Formula  Symmetry  Functional  Bulk modulus B0 [GPa]
orthorhombic Fe1 O8 Ta1 Zr2  Pmma  ML-r²SCAN+U  216